However they are worded, all statements below give machine-learned estimates of the named method's results, not calculations or measurements. Some random noise has been added.

Q: What is the estimated r2SCAN impurity-modified work of separation for an interface holding Cl at a coverage of 2/3 ML between Cu(111) and CaO(001) (rock salt structure) (remark: not checked against measurements)? A: 0.28 J/m².
For a complex of the In-on-Sn substitution and Zr at an interstitial site at nearest-neighbour separation in litharge-type SnO, the pair dissociation energy (energy needed to split the neutral pair into isolated neutral defects) expected from estimated HSE06 is 1.3 eV.
Estimated r2SCAN puts the segregation energy (dopant energy at the best interface site minus that inside the semiconductor) for one Ti atom in an interstitial position at the boundary between SiGe(001) and a film of Hf5Ge3 (Mn5Si3 type) (remark: an idealized interface) at -2.56 eV.
In estimated r2SCAN+rVV10, the relaxed separation work (lower of the values for leaving the impurity on the film or on the substrate) associated with Pd-ended PdCoO2(0001) (delafossite structure) covered first with an amount of H equivalent to 0.86 ML and then with Au(111) (remark: this method has passed no lab check, and failed one on pairs that react) is 2.1 J/m².
